Formula; Theory; Interface dipole Δ [eV]
Pnma Bi2S3(100) on P-3m1 La2O3(0001); ML-r²SCAN+rVV10; 0.5
Fm-3m PbSe(110) on I4mm Pb2ZrTiO6(110) [perovskite (100)]; ML-r²SCAN+rVV10; 0.5
Immm Na2PtO2(011) on F-43m InP(111)A, lattice match 2; ML-r²SCAN+rVV10; -2.3
F-43m GaP(110) on I-42m NiSi3P4(100), lattice match 2; ML-r²SCAN+rVV10; -0.3
Pbcn MgNb2O6(100) on R-3m RbHoS2(0001); ML-r²SCAN+rVV10; 1.8
F-43m GaSb(110) on Fm-3m CaSe(100); ML-r²SCAN+rVV10; 0.8
R-3m B6As(10-11) on P-3m1 Ba5Nb4O15(0001); ML-r²SCAN+rVV10; 0.8
Fd-3m HfW2(100) on P2_1/c La2Si2O7(011); ML-r²SCAN+rVV10; 3.2
Ama2 Sr2SnS4(100) on P4/nmm BaHfN2(001); ML-r²SCAN+rVV10; 1.0
P6_3/mmc MoS2(0001) on P4_2/mnm PbO2(100), lattice match 2; ML-r²SCAN+rVV10; -1.4
Fm-3m NaBr(100) on R3m InGaZnO4(11-20); ML-r²SCAN+rVV10; -0.5
P6_3/mmc MoSe2(0001) on Fd-3m Ge(100), lattice match 2; ML-r²SCAN+rVV10; 0.0